Estimated by a model fitted to DFT

{"formula": "m-HfO2", "case": "1NN complex of a single Fe interstitial with In on the Hf sublattice", "xc": "ML-HSE06", "reaction energy gain for In_Hf(-1) + Fe_i(+2) → In_Hf–Fe_i(+1) [eV]": 0.81}